Machine-learning estimates, not calculations

[ML-predicted r²SCAN+rVV10] P6/mmm FeSn(101̄0)/Im3̄m W(110) interface: work of separation = 3.2 J/m²
[ML-predicted r²SCAN+rVV10] R3̄m PdCoO₂(011̄2)/Im3̄m Li(100) interface: work of separation = 2.55 J/m²
[ML-predicted r²SCAN+rVV10] P42/mnm CoGa3(111) on P63/mmc Mo2GaC(0001): work of separation = 4.16 J/m²
[ML-predicted r²SCAN+rVV10] P4/mmm BaNb₇O₉(001)/Im3̄m Cr(110) interface: work of separation = 1.88 J/m²
[ML-predicted r²SCAN+rVV10] I4/mmm TaNi₂(110)/R3̄m RbSmO₂(101̄4) interface (remark: this method failed a lab check: work of separation): work of separation = 1.32 J/m²
[ML-predicted r²SCAN+rVV10] Ibam Ti6Ge5(010) on Pnma YScO3(100) (remark: this method failed a lab check: work of separation): work of separation = 1.83 J/m²
[ML-predicted r²SCAN+rVV10] Pnma BaI₂(100)/Pca2₁ CoAsS(010) interface: work of separation = 0.57 J/m²
[ML-predicted r²SCAN+rVV10] I4̄2d CuBSe₂(101)/Fd3̄m Ge(110) interface: work of separation = 1.15 J/m²
[ML-predicted r²SCAN+rVV10] P6₃/mcm Hf₅Al₃N(101̄0)/I4mm Pb₂ZrTiO₆(100) [perovskite (110)] interface (remark: this method failed a lab check: work of separation): work of separation = 2.77 J/m²
[ML-predicted r²SCAN+rVV10] P63/mmc Zr3Al3C5(0001) on I4/m Nb5Se4(110): work of separation = 1.42 J/m²
[ML-predicted r²SCAN+rVV10] P42/mnm RuO2(101) on P63/mmc Ta4AlC3(0001): work of separation = 4.91 J/m²
[ML-predicted r²SCAN+rVV10] Fm3̄m LiCl(100)/P6₃/mmc YSF(101̄0) interface: work of separation = 0.35 J/m²
[ML-predicted r²SCAN+rVV10] I4/mcm CuAl₂(110)/P6₃/mmc Hf(0001) interface: work of separation = 3.53 J/m²
[ML-predicted r²SCAN+rVV10] I4/mcm Ta₂Ni(110)/I4/mmm NbPd₃(112) interface: work of separation = 4.7 J/m²
[ML-predicted r²SCAN+rVV10] Fm3̄m K₂PtCl₆(100)/I4̄2d SiO₂(100) interface: work of separation = 0.61 J/m²
[ML-predicted r²SCAN+rVV10] Pm3̄m LaZn(110)/P4̄m2 HgCdTe₂(112) [zincblende (110)] interface (remark: this method failed a lab check: work of separation): work of separation = 1.56 J/m²
[ML-predicted r²SCAN+rVV10] Pnma SrY2O4(001) on Fm-3m KI(110): work of separation = 0.44 J/m²
[ML-predicted r²SCAN+rVV10] Fm3̄m NbN(100)/Pm3̄m Cu₃Au(111) interface: work of separation = 1.98 J/m²
[ML-predicted r²SCAN+rVV10] Pm3̄m HoTl(100)/P3̄c1 Mg₄Ta₂O₉(0001) interface (remark: this method failed a lab check: work of separation): work of separation = 1.72 J/m²
[ML-predicted r²SCAN+rVV10] R3̄m LiPb(011̄2)/P4₂/mnm MoO₂(001) interface: work of separation = 1.42 J/m²
[ML-predicted r²SCAN+rVV10] P3̄1c Ti₃O(0001)/P3̄m1 Ta₂C(101̄0) interface: work of separation = 7.35 J/m²
[ML-predicted r²SCAN+rVV10] Fm3̄m KI(100)/P4/nmm Ba₂OTe(001) interface: work of separation = 0.39 J/m²
[ML-predicted r²SCAN+rVV10] Li(110)/Hf-terminated orthorhombic perovskite-structured SrHfO₃(101) (remark: this method failed a lab check: a work of adhesion's change between two substrates): work of separation = 1.28 J/m²
[ML-predicted r²SCAN+rVV10] Fd3̄m LaMg₂(100)/Pnnm In₄Se₃(010) interface (remark: this method failed a lab check: work of separation): work of separation = 1.56 J/m²
[ML-predicted r²SCAN+rVV10] P6₃/mmc Ti(0001)/P3₁21 AlAsO₄(0001) interface (remark: this method failed a lab check: work of separation): work of separation = 4.4 J/m²
[ML-predicted r²SCAN+rVV10] R3̄m RbHoO₂(101̄4)/P6₃/mmc MoSe₂(0001) interface: work of separation = 0.41 J/m²
[ML-predicted r²SCAN+rVV10] I4/mmm TaNi2(112) on Im-3m Nb(110): work of separation = 4.54 J/m²
[ML-predicted r²SCAN+rVV10] P63/mmc NiSb(0001) on P2/c InTaO4(110) (remark: this method failed a lab check: work of separation): work of separation = 1.73 J/m²
[ML-predicted r²SCAN+rVV10] Pnma PtSi(011) on Pm-3m LaAlO3(110) (remark: this method failed a lab check: work of separation): work of separation = 1.47 J/m²
[ML-predicted r²SCAN+rVV10] R3̄m CuInO₂(112̄0)/P4₂/mnm MgH₂(110) interface: work of separation = 1.09 J/m²
[ML-predicted r²SCAN+rVV10] Fm3̄m LaTe(100)/P6₃/mmc Ru(0001) interface: work of separation = 2.31 J/m²
[ML-predicted r²SCAN+rVV10] Cmcm ZrSi₂(010)/P2₁/c NdSe₂(100) interface (remark: this method failed a lab check: work of separation): work of separation = 1.66 J/m²